Output of a DFT surrogate for possibly hypothetical materials (not simulated directly)

Within ML-DFT-HSE06, a (10$\bar{1}$) slab of ErAgS$_2$ (P2$_1$/c) (from the bulk band edges) (remark: 4f levels left out) is found to have an IP of 5.80 eV.
A (100) slab of Ca$_3$VSb$_3$O (Pbcm) (from the bulk band edges) was studied in ML-r²SCAN+rVV10, where its IP equals 3.69 eV.
A (111) slab of Sr$_2$HoNbO$_6$ (Fm$\bar{3}$m) (from the bulk band edges) was studied in ML-DFT-HSE06 (remark: 4f levels left out), where its IP equals 3.91 eV.
A (101) slab of SrLi$_2$O$_4$ (I4$_1$/a) (from the bulk band edges) was studied in ML-DFT-HSE06, where its IP equals 4.91 eV.
Within ML-DFT-r2SCAN, a (331) slab of LiMgP (P$\bar{4}$3m) (from the bulk band edges) is found to have an IP of 4.35 eV.
Within ML-DFT-HSE06, a (101) slab of BaGd$_2$PdO$_5$ (P4/mbm) (from the bulk band edges) is found to have an IP of 5.01 eV.
Within ML-DFT-HSE06, the (01-12) surface of Bi31RuO48 (R3) (from the bulk band edges) is found to have an IP of 4.80 eV.
Within ML-DFT-HSE06, a (001) slab of C$_5$H$_4$MgN$_2$O$_5$ (P2$_1$) (from the bulk band edges) is found to have an IP of 7.57 eV.
Within ML-r²SCAN+U, the (011) surface of Fe3Ga2(PO4)4 (P-1) (from the bulk band edges) is found to have an IP of 6.34 eV.
Within ML-DFT-HSE06, a (010) slab of Nb$_2$Cd$_2$SiNi$_6$O$_{13}$ (Cmcm) (from the bulk band edges) is found to have an IP of 4.71 eV.
A (20$\bar{2}$1) slab of Ba$_3$BiN (P6$_3$/mmc) (from the bulk band edges) was studied in ML-DFT-HSE06, where its IP equals 2.81 eV.
A (10$\bar{1}$) slab of NaCrGeSe$_3$ (P2$_1$/m) (from the bulk band edges) was studied in ML-DFT-HSE06, where its IP equals 4.72 eV.
Within ML-DFT-HSE06, a (42$\bar{3}$) slab of Te$_2$S$_5$ (C2) (from the bulk band edges) is found to have an IP of 5.73 eV.
Within ML-r²SCAN+rVV10, a (100) slab of Tl$_2$PbCl$_4$ (P4/mmm) (from the bulk band edges) is found to have an IP of 5.79 eV.
Within ML-DFT-r2SCAN, a (101) slab of scheelite-type CaZnF$_4$ (from the bulk band edges) is found to have an IP of 8.11 eV.
Within ML-r²SCAN+rVV10, a (101) slab of Ag$_2$MgSiSe$_4$ (I$\bar{4}$2m) (from the bulk band edges) is found to have an IP of 5.65 eV.
Within ML-DFT-HSE06, a (101) slab of Ge$_4$Te$_2$SeS$_2$O$_3$ (P2$_1$/m) (from the bulk band edges) is found to have an IP of 6.41 eV.
Within ML-r²SCAN+rVV10, a (100) slab of SiS$_2$ (Pa$\bar{3}$) (from the bulk band edges) is found to have an IP of 6.02 eV.
A (110) slab of SrNdGaO$_4$ (P4/nmm) (from the bulk band edges) was studied in ML-DFT-r2SCAN (remark: 4f levels left out), where its IP equals 5.95 eV.
A (111) slab of Pb$_2$(HF$_2$)(PaF$_6$)F$_2$ (P$\bar{1}$) (from the bulk band edges) was studied in ML-r²SCAN+rVV10, where its IP equals 8.38 eV.
A (010) slab of CoAl$_3$O$_4$F$_4$ (Pmm2) (from the bulk band edges) was studied in ML-r²SCAN+U, where its IP equals 8.97 eV.
Within ML-DFT-HSE06, the (10-11) surface of Be4AlAsSe4 (R3m) (from the bulk band edges) is found to have an IP of 5.90 eV.
Within ML-DFT-HSE06, a (20$\bar{1}$) slab of LiCeN$_4$O$_{12}$ (C2/c) (from the bulk band edges) is found to have an IP of 8.40 eV.
Within ML-r²SCAN+U, a (10$\bar{1}$4) slab of calcite-type CrBO$_3$ (from the bulk band edges) is found to have an IP of 6.98 eV.
Within ML-DFT-HSE06, a (001) slab of ZrS$_3$ (P2$_1$/m) (from the bulk band edges) is found to have an IP of 6.66 eV.
Within ML-DFT-HSE06, a (0001) slab of TlTbTe$_2$ (R$\bar{3}$m) (from the bulk band edges) (remark: 4f levels left out) is found to have an IP of 3.37 eV.
A (001) slab of Be$_3$Zn$_2$Ge$_2$As$_3$P$_3$ (P$\bar{1}$) (from the bulk band edges) was studied in ML-DFT-r2SCAN, where its IP equals 5.06 eV.
Within ML-DFT-HSE06, a (001) slab of BaSc$_2$S$_4$ (Pnma) (from the bulk band edges) is found to have an IP of 6.01 eV.
A (001) slab of SrGe$_2$O$_5$ (Cmce) (from the bulk band edges) was studied in ML-DFT-HSE06, where its IP equals 6.14 eV.
A (001) slab of Ag$_2$CdCS$_4$ (I$\bar{4}$2m) (from the bulk band edges) was studied in ML-DFT-r2SCAN, where its IP equals 5.12 eV.
Within ML-r²SCAN+rVV10, a (100) slab of PdS$_2$Cl$_6$ (P$\bar{1}$) (from the bulk band edges) is found to have an IP of 6.70 eV.
The (20-1) surface of NiV2O6 (C2/m) (from the bulk band edges) was studied in ML-DFT-HSE06, where its IP equals 9.87 eV.